Surrogate-model predictions

## CaZn2P2(10-11) [P-3m1]/AgScSe2(10-14) [P-3m1] interface
estimated r²SCAN+rVV10 results
work of separation: 0.84 J/m²

## MnPt(001) [P4/mmm]/Tm(10-10) [P63/mmc] interface
estimated r²SCAN+rVV10 results
work of separation: 3.32 J/m²

## Pm-3m SrTl(111) on Fd-3m ZnCr2O4(111)
estimated r²SCAN+rVV10 results
remark: this method failed a lab check: work of separation
work of separation: 2.39 J/m²

## PdAs2(100) [Pa-3]/Na(100) [Im-3m] interface
estimated r²SCAN+rVV10 results
work of separation: 1.54 J/m²

## CrO2(100) [P42/mnm]/NbIr3(100) [Pm-3m] interface
estimated r²SCAN+rVV10 results
work of separation: 2.9 J/m²

## SrF2(111) [Fm-3m]/InS(010) [Pnnm] interface
estimated r²SCAN+rVV10 results
work of separation: 0.33 J/m²

## V3S(101) [I-42m]/ZnSb2O6(101) [P42/mnm] interface
estimated r²SCAN+rVV10 results
remark: this method failed a lab check: work of separation
work of separation: 3.52 J/m²

## In(101) [I4/mmm]/HfGe2(021) [Cmcm] interface
estimated r²SCAN+rVV10 results
work of separation: 1.16 J/m²

## Ni3Sn4(001) [C2/m]/SrS(100) [Fm-3m] interface
estimated r²SCAN+rVV10 results
remark: this method failed a lab check: work of separation
work of separation: 0.68 J/m²

## Pt(111) [Fm-3m]/CsPbCl3(100) [Pm-3m] interface
estimated r²SCAN+rVV10 results
remark: this method failed a lab check: work of separation
work of separation: 0.86 J/m²

## Cu(100) [Fm-3m]/La2O2Te(102) [I4/mmm] interface
estimated r²SCAN+rVV10 results
remark: this method failed a lab check: work of separation
work of separation: 0.89 J/m²

## Cmc21 BaZnF4(010) on Ima2 Ba2In2O5(100)
estimated r²SCAN+rVV10 results
work of separation: 1.05 J/m²